crystal; space group; system; method; remark; result
C8H6N2; P2_12_12_1; N vacancy, in the growth that favours it most; ML-r²SCAN with HSE06 band edges; further charges may be stable; formation energy with Fermi level at valence band top (charge +2) 1.21 eV
C24H20BCs; I-42m; -; ML-r²SCAN+rVV10; -; hole mass (in the ab plane) 15.7 m_e
Ni4Co5; P2/m; -; ML-DFT (r2SCAN); -; spin polarisation of current 63 %
DyC2Ti2; P4/nmm; -; ML-DFT (r2SCAN); -; density 6.78 g/cm³